| Crystal | Symmetry | Method | Remark | Highest zone-center phonon [cm-1] |
|---|---|---|---|---|
| CaBi2RhO6 | Imm2, no. 44 | ML-r2SCAN meta-GGA | without LO-TO splitting | 601 |
| Mg4Te3O | Pm-3m, no. 221 | ML-r2SCAN meta-GGA | without LO-TO splitting | 311 |